# Machine-learning estimates for real and hypothetical materials (not simulated directly)

When Mn2Rh [Pnma, No. 62] is calculated with ML-r2SCAN, the calculated density is 8.43 g/cc.